Sn2SiO6 [P21212], Sn_i by ML-r2SCAN with HSE06 band edges (remark: further charges may be stable) -> transition level above valence band (0/-1) 3.9 eV
W2Cs2O7 [P21/c], Nb_W by ML-HSE (remark: further charges may be stable) -> transition level above valence band (0/-1) 1.2 eV